Estimates for ideal, clean interfaces

Formula, Theory, Remark, Work of separation W_sep [J m-2]
ErMg(100) deposited on cubic BN(110), ML-estimated r²SCAN+rVV10, this method failed a lab check: work of separation, 2.36
Pd4Se(100) deposited on monoclinic Ga2O3(100), ML-estimated r²SCAN+rVV10, this method failed a lab check: work of separation, 1.13
P63/mcm Zr5Ge3(10-10) on I-42d CdSiAs2(110), ML-estimated r²SCAN+rVV10, this method failed a lab check: work of separation, 2.43
Pnma CaZrO3(010) on Pm-3m RbAu(110), ML-estimated r²SCAN+rVV10, -, 0.61
Ta(110) deposited on Cs2S3(110), ML-estimated r²SCAN+rVV10, this method failed a lab check: work of separation, 1.33
TiB(001) deposited on TiS2(0001), ML-estimated r²SCAN+rVV10, this method failed a lab check: work of separation, 2.55
Ba2BiSbO6(10-14) deposited on NaBr(110), ML-estimated r²SCAN+rVV10, -, 0.61
Na3P(10-10) deposited on ScAlN2(100) [wurtzite (11-20)], ML-estimated r²SCAN+rVV10, -, 0.78
Cu3TaSe4(110) deposited on CoAl2O4(110), ML-estimated r²SCAN+rVV10, -, 1.21
P63/mmc Zr(10-11) on P63/mmc Al5C3N(0001), ML-estimated r²SCAN+rVV10, this method failed a lab check: work of separation, 2.67
ScGe(010) deposited on cubic GeTe(111), ML-estimated r²SCAN+rVV10, this method failed a lab check: work of separation, 1.1
SrNbO3(010) deposited on Hf(0001), ML-estimated r²SCAN+rVV10, -, 2.8
TbZn(110) deposited on PbI2(0001) [4H polytype], ML-estimated r²SCAN+rVV10, this method failed a lab check: work of separation, 1.04
Fd-3m Ti2C(100) on P6/mmm BaAg5(10-10), ML-estimated r²SCAN+rVV10, -, 2
VIr3(110) deposited on NaScO2(0001), ML-estimated r²SCAN+rVV10, this method failed a lab check: work of separation, 0.79
P4/mmm NbIr(101) on I41/amd Sn(110), ML-estimated r²SCAN+rVV10, -, 2.49